AgInSe4Zn2 in I-42m, at 300 K | ML-r2SCAN | κ_L (isotopically pure): 2.7 W m⁻¹ K⁻¹
CuSeO4·H2O in P-1 | ML-r²SCAN and HSE06 | high-frequency dielectric constant ε_∞: 3.0
Hg2Se4Si in R3 | ML-r²SCAN and r²SCAN+rVV10 | low-frequency dielectric constant: 16
TlBiAs2Se6 in P21 | ML-r²SCAN+rVV10 | m_e*: 0.6 m_0
Bi2Hf2Mn3O16 in C2 | ML-r²SCAN+U and HSE06 | high-frequency dielectric constant ε_∞: 5.2
Ta2Al2CoAu in Amm2 | ML-r2SCAN | estimated band gap E_g: 0.0 eV
monoclinic zirconia(110) contacted by L12 ScRh3(110) | ML-r²SCAN+rVV10 with HSE06 band edges (remark: this method failed a lab check) | Schottky barrier to the conduction band: 1.5 eV
Be3Cu13Eu4Si4 (100) surface in Cmmm | ML-RPBE | E_ad of S using RPBE: -2.4 eV
Ag2BaBeO8V2 in P-3, K(Ba) defect | ML-HSE06 (remark: further charges may be stable) | donor level (+/0) above E_v: 0.2 eV
Ba5Lu2P6 in Pbam, interstitial Li, in the growth that favours it most | ML-r²SCAN with HSE06 band edges (remark: further charges may be stable) | defect formation energy E^f for a mid-gap Fermi level: 0.3 eV
AsMg2PZn in P4_2mc | ML-r²SCAN, quasi-harmonic to first order | direction-averaged linear expansion coefficient α_L(300 K) computed with the r2SCAN functional: 13 ppm/°C
BaK2Se4Th in P2/m | ML-r²SCAN+rVV10 | m_e*: 0.8 m_0
Bi2MgO6 in P321 | ML-r2SCAN (remark: without LO-TO splitting) | highest optical phonon frequency at Γ: 665 cm⁻¹
NiO4RbV (210) surface in P4_122 | ML-r²SCAN+U | surface energy: 0.7 J/m2
amorphous silicon yttrium aluminum oxynitride (Si0.52Y0.29Al0.19O1.173N0.391) | ML-r²SCAN with HSE06's shift (remark: a learned potential made the glass; this method failed a lab check) | estimated Tauc-plot optical bandgap: 5.0 eV
TiGa3 on O-terminated diamond(001) | ML-r2SCAN | specific interfacial energy: -3.6 J/m2
lutetium orthophosphate in P6_422, at 300 K | ML-r2SCAN | κ_L (isotopically pure): 4 W m⁻¹ K⁻¹
LaMg2GaO5 in C2/m, La on Ga's site | ML-HSE06 (remark: further charges may be stable) | donor level (+/0) above E_v: 0.8 eV
CdF4MoO in Cc | ML-r²SCAN+rVV10 | estimated band gap E_g: 0.7 eV
Ga2O3 in R-3c, Au on O's site | ML-HSE06 (remark: further charges may be stable) | donor level (+/0) above E_v: 3.0 eV
lanthanum zirconate in Fd-3m | ML-r2SCAN | m_e*: 1.4 m_0
ISbSe2Sn in C2/m, at 300 K | ML-r²SCAN+rVV10 | κ_L (isotopically pure): 0.9 W m⁻¹ K⁻¹
Fe5RhPd4 in P4/mmm, (001) surface | ML-RPBE | E_ad of N using RPBE: -0.1 eV
As3Li11Rb6Sb4Sn in P-1, Li_Sn + Sn_Li antisite pair, charge: 0 | ML-r²SCAN+rVV10 | defect formation energy E_form of a closely spaced antisite pair: 1.1 eV
cesium hexafluorostannate (111) surface in Fm-3m, from the bulk band edges | ML-r2SCAN | E_vac − E_VBM: 8.6 eV
fcc palladium, isolated Sb impurity | ML-r2SCAN | enthalpy of solution from the pure element: -1.7 eV
Ga3Zn2 in Fdd2 | ML-r²SCAN, from the Fermi surface | ⟨ħω_p⟩: 7.7 eV
a-In0.9Tm0.1O1.5/AlGaAs2 stack | ML-r²SCAN with hybrid band edges (remark: a learned potential made the glass; this method failed a lab check; 4f levels left out) | electron barrier height: -1.7 eV
O22Se6Te2Zr in P-1 | ML-r²SCAN+rVV10 | estimated band gap E_g: 3.3 eV
antimony thiophosphate in P-1, Mo(Sb) defect | ML-r²SCAN+rVV10 with HSE06 band edges (remark: further charges may be stable) | acceptor level (0/-) above E_v: 1.9 eV
amorphous B46N30Ti24 at 2.698 g/cm³ | ML-r²SCAN+rVV10 (remark: a learned potential made the glass) | E: 328 GPa
AgAu6Zn6 in P6/mmm | ML-r2SCAN (remark: without LO-TO splitting) | highest optical phonon frequency at Γ: 206 cm⁻¹